Within ML-r²SCAN, amorphous SiO2/HfO2 with an oxide layer of 50% Tb and 50% Mg (remark: a learned potential made the glass; this method failed a lab check; the HfO2 is largely crystalline) is found to have a V_th shift of -0.387 V.
Within ML-r²SCAN, the a-SiO2/a-HfO2 heterostructure with a ternary oxide interlayer of 75 cation% Na and 25 cation% Pb (remark: a learned potential made the glass; this method failed a lab check; the HfO2 is largely crystalline) is found to have a V_th shift of -1.461 V.
Within ML-r²SCAN, the a-SiO2/a-HfO2 heterostructure with a ternary oxide interlayer of 50 cation% Te and 50 cation% V (remark: a learned potential made the glass; this method failed a lab check; the HfO2 is largely crystalline) is found to have a V_th shift of -0.665 V.
the a-SiO2/a-HfO2 heterostructure with a ternary oxide interlayer of 75 cation% Be and 25 cation% P was studied in ML-r²SCAN (remark: a learned potential made the glass; this method failed a lab check; the HfO2 is largely crystalline), where its V_th shift equals 0.016 V.
the a-SiO2/a-HfO2 heterostructure with a ternary oxide interlayer of 75 cation% Mg and 25 cation% W was studied in ML-r²SCAN (remark: a learned potential made the glass; this method failed a lab check; the HfO2 is largely crystalline), where its V_th shift equals -0.258 V.
the a-SiO2/a-HfO2 heterostructure with a ternary oxide interlayer of 75 cation% W and 25 cation% Be was studied in ML-r²SCAN (remark: a learned potential made the glass; this method failed a lab check; the HfO2 is largely crystalline), where its V_th shift equals -0.082 V.
amorphous SiO2/HfO2 with an oxide layer of 75% Sm and 25% Lu was studied in ML-r²SCAN (remark: a learned potential made the glass; this method failed a lab check; the HfO2 is largely crystalline), where its V_th shift equals -0.431 V.
Within ML-r²SCAN, the a-SiO2/a-HfO2 heterostructure with a ternary oxide interlayer of 75 cation% Na and 25 cation% Ga (remark: a learned potential made the glass; this method failed a lab check; the HfO2 is largely crystalline) is found to have a V_th shift of -1.212 V.
the a-SiO2/a-HfO2 heterostructure with a ternary oxide interlayer of 75 cation% Pm and 25 cation% V was studied in ML-r²SCAN (remark: a learned potential made the glass; this method failed a lab check; the HfO2 is largely crystalline), where its V_th shift equals -0.419 V.
the a-SiO2/a-HfO2 heterostructure with a ternary oxide interlayer of 75 cation% Zr and 25 cation% Ti was studied in ML-r²SCAN (remark: a learned potential made the glass; this method failed a lab check; the HfO2 is largely crystalline), where its V_th shift equals -0.063 V.
Within ML-r²SCAN, amorphous SiO2/HfO2 with an oxide layer of 75% Ta and 25% Sr (remark: a learned potential made the glass; this method failed a lab check; the HfO2 is largely crystalline) is found to have a V_th shift of -0.440 V.
Within ML-r²SCAN, the amorphous SiO2/HfO2 interface modified by a layer of scandium oxide (remark: a learned potential made the glass; this method failed a lab check; the HfO2 is largely crystalline) is found to have a V_th shift of -0.118 V.
Within ML-r²SCAN, the a-SiO2/a-HfO2 heterostructure with a ternary oxide interlayer of 50 cation% W and 50 cation% Sr (remark: a learned potential made the glass; this method failed a lab check; the HfO2 is largely crystalline) is found to have a V_th shift of -0.669 V.
Within ML-r²SCAN, the a-SiO2/a-HfO2 heterostructure with a ternary oxide interlayer of 75 cation% Sr and 25 cation% La (remark: a learned potential made the glass; this method failed a lab check; the HfO2 is largely crystalline) is found to have a V_th shift of -1.059 V.
Within ML-r²SCAN, the a-SiO2/a-HfO2 heterostructure with a ternary oxide interlayer of 50 cation% Po and 50 cation% U (remark: a learned potential made the glass; this method failed a lab check; the HfO2 is largely crystalline) is found to have a V_th shift of -0.685 V.
Within ML-r²SCAN, the a-SiO2/a-HfO2 heterostructure with a ternary oxide interlayer of 50 cation% Ce and 50 cation% Ga (remark: a learned potential made the glass; this method failed a lab check; the HfO2 is largely crystalline) is found to have a V_th shift of -0.279 V.
the a-SiO2/a-HfO2 heterostructure with a ternary oxide interlayer of 75 cation% Pm and 25 cation% Sn was studied in ML-r²SCAN (remark: a learned potential made the glass; this method failed a lab check; the HfO2 is largely crystalline), where its V_th shift equals -0.437 V.
Within ML-r²SCAN, the a-SiO2/a-HfO2 heterostructure with a ternary oxide interlayer of 75 cation% Sc and 25 cation% W (remark: a learned potential made the glass; this method failed a lab check; the HfO2 is largely crystalline) is found to have a V_th shift of -0.123 V.
Within ML-r²SCAN, the a-SiO2/a-HfO2 heterostructure with a ternary oxide interlayer of 50 cation% Lu and 50 cation% Pa (remark: a learned potential made the glass; this method failed a lab check; the HfO2 is largely crystalline) is found to have a V_th shift of -0.093 V.
Within ML-r²SCAN, the a-SiO2/a-HfO2 heterostructure with a ternary oxide interlayer of 50 cation% Lu and 50 cation% Mo (remark: a learned potential made the glass; this method failed a lab check; the HfO2 is largely crystalline) is found to have a V_th shift of -0.119 V.
Within ML-r²SCAN, amorphous SiO2/HfO2 with an oxide layer of 50% Ge and 50% Sr (remark: a learned potential made the glass; this method failed a lab check; the HfO2 is largely crystalline) is found to have a V_th shift of -0.633 V.
the a-SiO2/a-HfO2 heterostructure with a ternary oxide interlayer of 75 cation% Ti and 25 cation% In was studied in ML-r²SCAN (remark: a learned potential made the glass; this method failed a lab check; the HfO2 is largely crystalline), where its V_th shift equals -0.088 V.
Within ML-r²SCAN, the a-SiO2/a-HfO2 heterostructure with a ternary oxide interlayer of 75 cation% Yb and 25 cation% Sc (remark: a learned potential made the glass; this method failed a lab check; the HfO2 is largely crystalline) is found to have a V_th shift of -0.225 V.
the a-SiO2/a-HfO2 heterostructure with a ternary oxide interlayer of 75 cation% Yb and 25 cation% Bi was studied in ML-r²SCAN (remark: a learned potential made the glass; this method failed a lab check; the HfO2 is largely crystalline), where its V_th shift equals -0.430 V.